Surrogate-model predictions

- CdTe (space group F$\bar{4}$3m), diffusion of interstitial Zr, zinc-blende, +2 charge state: ML-estimated HSE06 migration barrier 1.29 eV